Estimated by a model fitted to DFT

Task: estimate the surrogate r2SCAN+rVV10 result for P-6m2 WN(0001) on F-43m AlSb(110) (remark: this method failed a lab check: work of separation).
Answer: work of separation 2.82 J/m²

Task: estimate the surrogate r2SCAN+rVV10 result for Cmc21 Si2N2O(110) on P4/mbm KAlF4(001).
Answer: work of separation 1.12 J/m²

Task: estimate the surrogate r2SCAN+rVV10 result for CaAgP(10-10)/NaBr(100).
Answer: work of separation 0.55 J/m²

Q: What does surrogate r2SCAN+rVV10 give for YPd3(111)/Bi2O2Se(112) (remark: this method failed a lab check: work of separation)?
A: The work of separation is 1.78 J/m².

Task: estimate the surrogate r2SCAN+rVV10 result for Bi(0001) on WO2(100) (tugarinovite structure) (remark: this method has passed no lab check, and failed one on pairs that react).
Answer: work of separation 0.67 J/m²

Q: What does surrogate r2SCAN+rVV10 give for TiB(001)/Li2Se(110) (remark: this method failed a lab check: work of separation)?
A: The work of separation is 1.28 J/m².

Q: What does surrogate r2SCAN+rVV10 give for Nd(0001)/Hf5Si3(0001)?
A: The work of separation is 2.68 J/m².

Task: estimate the surrogate r2SCAN+rVV10 result for P63/mmc AuSn(10-11) on Pm-3m AuZn(111).
Answer: work of separation 1.8 J/m²

Q: What does surrogate r2SCAN+rVV10 give for Cr5B3(112)/TmTl(100)?
A: The work of separation is 3.74 J/m².

Q: What does surrogate r2SCAN+rVV10 give for P63/mcm Zr5Al3C(0001) on P6222 TaGe2(0001)?
A: The work of separation is 3.49 J/m².

Q: What does surrogate r2SCAN+rVV10 give for P63/mmc Re(10-10) on P-3m1 Er2O2Se(01-11) (remark: this method failed a lab check: work of separation)?
A: The work of separation is 1.51 J/m².

Task: estimate the surrogate r2SCAN+rVV10 result for MnPd(101)/CaGeN2(001) (remark: this method failed a lab check: work of separation).
Answer: work of separation 2.36 J/m²

Task: estimate the surrogate r2SCAN+rVV10 result for Ti4O5(101)/BaAgP(0001) (remark: this method failed a lab check: work of separation).
Answer: work of separation 0.81 J/m²

Q: What does surrogate r2SCAN+rVV10 give for Cu(110)/SrSb2O6(10-11) (remark: this method failed a lab check: work of separation)?
A: The work of separation is 1.49 J/m².

Q: What does surrogate r2SCAN+rVV10 give for Co2MnSi(111)/CaAg(111)?
A: The work of separation is 2.59 J/m².

Task: estimate the surrogate r2SCAN+rVV10 result for Ni3S2(01-12)/WC(11-20).
Answer: work of separation 3.89 J/m²

Task: estimate the surrogate r2SCAN+rVV10 result for Re(0001)/DyH2(111).
Answer: work of separation 2.86 J/m²

Q: What does surrogate r2SCAN+rVV10 give for CuAl2(101)/Ca4Sb2O(001) (remark: this method failed a lab check: work of separation)?
A: The work of separation is 0.97 J/m².

Task: estimate the surrogate r2SCAN+rVV10 result for Ta5B6(010)/KBr(110) (remark: this method failed a lab check: work of separation).
Answer: work of separation 0.58 J/m²

Q: What does surrogate r2SCAN+rVV10 give for Nb2Se3(10-1)/Nb3Si(100)?
A: The work of separation is 1.86 J/m².

Task: estimate the surrogate r2SCAN+rVV10 result for cubic La(100)/TbZn(100).
Answer: work of separation 2.2 J/m²

Task: estimate the surrogate r2SCAN+rVV10 result for Fm-3m ThN(100) on P6/mmm FeSn(20-21).
Answer: work of separation 1.94 J/m²

Q: What does surrogate r2SCAN+rVV10 give for SrAg5(0001)/MgAl2O4(111) (remark: this method failed a lab check: work of separation)?
A: The work of separation is 2.29 J/m².

Q: What does surrogate r2SCAN+rVV10 give for Ima2 Ca2Al2O5(010) on F-43m TiNiSn(110)?
A: The work of separation is 1.96 J/m².